A fitted model's guesses (not simulated directly)

ZnAlSbTe in #160
functional: ML-r²SCAN
K<sub>0</sub>: 52 GPa